Machine-learning estimates, not calculations

Crystal & Symmetry & System & Method & Result \\
\hline
SiC & P63mc & Fe migration by the vacancy mechanism, 4H, on C's site, paired with a vacancy of C, charge -1 & ML-estimated DFT (r2SCAN) & migration barrier 3.95 eV \\
o-HfO2 & Pca2_1, No. 29 & Ag-Ta pair (Ag_Hf–Ta_Hf) & estimated hybrid DFT (HSE06) & E_b ((Ag_Hf-Ta_Hf)[3-] formed from Ag_Hf[3-] + Ta_Hf[0], energy released on pairing) 0.23 eV \\
theta-Al2O3 & - & Si-N pair (Si_O–N_i) & surrogate hybrid DFT (HSE06) & E_b (neutral pair from neutral constituents, energy released on pairing) 2.27 eV \\